Estimated by a model fitted to DFT

Q: What does estimated HSE06 give for the nitrogen–yttrium complex (N_O–Y_Zn) in Ga1 In1 O4 Zn1 in P2/m (ordered alloy phase) (remark: shallow levels aren't counted)?
A: The transition level (+/5+) above Ev is 0.61 eV.